Estimates for ideal, clean interfaces

{"compound": "Ba2HfS4(001) on SnTe(100)", "method": "surrogate r²SCAN+rVV10", "work per unit area to separate the interface into two free surfaces [J/m^2]": 0.5}
{"compound": "Pbam Ti9Se2(010) on Fm-3m Ag(111)", "method": "surrogate r²SCAN+rVV10", "work per unit area to separate the interface into two free surfaces [J/m^2]": 1.8}
{"compound": "P4/mmm TiAlN2(001) [rock salt (100)] on Cmcm TaB(001)", "method": "surrogate r²SCAN+rVV10", "work per unit area to separate the interface into two free surfaces [J/m^2]": 3.8}
{"compound": "Pm-3n Mo3Ge(100) on Fdd2 Ag2O3(010)", "method": "surrogate r²SCAN+rVV10", "remark": "this method failed a lab check: work of separation", "work per unit area to separate the interface into two free surfaces [J/m^2]": 7.6}
{"compound": "Co2AlSi2(0001) on NbSi2(10-11)", "method": "surrogate r²SCAN+rVV10", "work per unit area to separate the interface into two free surfaces [J/m^2]": 3.2}
{"compound": "Fm-3m Co2FeAl(111) on Pnma NiGe(101)", "method": "surrogate r²SCAN+rVV10", "work per unit area to separate the interface into two free surfaces [J/m^2]": 4.1}
{"compound": "Re(0001)/SrVO3(110)", "method": "surrogate r²SCAN+rVV10", "remark": "this method has passed no lab check, and failed one on pairs that react", "reversible work per unit area to separate the interface into two free surfaces [J/m^2]": 1.6}
{"compound": "RuAl(110) on Y5Ge3(0001)", "method": "surrogate r²SCAN+rVV10", "work per unit area to separate the interface into two free surfaces [J/m^2]": 2.9}
{"compound": "GaAs(100) on Cu2ZnSnSe4(001)", "method": "surrogate r²SCAN+rVV10", "work per unit area to separate the interface into two free surfaces [J/m^2]": 2.1}
{"compound": "Al(001)/Al-terminated Ti2AlC(0001)", "method": "surrogate r²SCAN+rVV10", "remark": "this method has passed no lab check, and failed one on pairs that react", "reversible work per unit area to separate the interface into two free surfaces [J/m^2]": 2.2}
{"compound": "Co(0001)/Zr-terminated Zr2SnC(0001)", "method": "surrogate r²SCAN+rVV10", "remark": "this method has passed no lab check, and failed one on pairs that react", "reversible work per unit area to separate the interface into two free surfaces [J/m^2]": 4.6}
{"compound": "BaB2Se6(001) on RbIO3(11-20)", "method": "surrogate r²SCAN+rVV10", "work per unit area to separate the interface into two free surfaces [J/m^2]": 0.4}
{"compound": "Fm-3m TbAs(100) on Pm-3m Mg3NF3(100)", "method": "surrogate r²SCAN+rVV10", "remark": "this method failed a lab check: work of separation", "work per unit area to separate the interface into two free surfaces [J/m^2]": 1.2}
{"compound": "Cu3TaS4(100) on BaMoO4(001)", "method": "surrogate r²SCAN+rVV10", "work per unit area to separate the interface into two free surfaces [J/m^2]": 0.8}
{"compound": "HfTe2(0001) on K2PtCl6(111)", "method": "surrogate r²SCAN+rVV10", "remark": "this method failed a lab check: work of separation", "work per unit area to separate the interface into two free surfaces [J/m^2]": 0.3}
{"compound": "MgPd(110) on YScO3(100)", "method": "surrogate r²SCAN+rVV10", "remark": "this method failed a lab check: work of separation", "work per unit area to separate the interface into two free surfaces [J/m^2]": 1.5}